Q: What does ML-r²SCANh give for LiLaMo$_{2}$O$_{8}$ (P$\bar{1}$)?
A: The static dielectric constant ε$_{0}$ is 11.9.

Q: What does ML-r2SCAN give for Sr3Mg5SiO10 (Pna21)?
A: The static dielectric constant ε$_{0}$ is 11.0.

Q: What does ML-r²SCAN+rVV10 give for BeInAsSe (P3m1)?
A: The static dielectric constant ε$_{0}$ is 11.2.

Task: estimate the ML-r2SCAN result for KMgH3 (Pm-3m).
Answer: static dielectric constant ε$_{0}$ 8.2

Q: What does ML-r²SCAN+rVV10 give for Li$_{2}$Ra$_{2}$Ca$_{2}$Ge$_{2}$Te$_{4}$Se$_{3}$ (R$\bar{3}$m)?
A: The static dielectric constant ε$_{0}$ is 43.9.

Task: estimate the ML-r2SCAN result for Mg$_{2}$V$_{2}$ZnO$_{8}$ (Pm).
Answer: static dielectric constant ε$_{0}$ 9.9

Task: estimate the ML-r²SCANh result for Ca2Al3In2P9 (P3m1).
Answer: static dielectric constant ε$_{0}$ 13.2

Task: estimate the ML-r²SCAN and r²SCAN+rVV10 result for Cs$_{4}$TlI$_{5}$ (I4).
Answer: static dielectric constant ε$_{0}$ 7.0